Properties predicted by machine learning (not first-principles results)

ML-hybrid DFT (HSE06) gives Br incorporated on the Se sublattice ($\mathrm{Br_{Se}}$) in neptunium selenide Np$_2$Se$_5$ [Pbcn, No. 60] (remark: further charges may be stable) a (0/-) defect level above the top of the valence band of 0.95 eV. ML-r2SCAN+rVV10 with HSE06 band edges predicts that cubic zinc telluride (110) grown on tetragonal Cu$_2$CdGeTe$_4$ (110) has a valence band lineup (ZnTe measured from Cu$_2$CdGeTe$_4$) of -0.22 eV.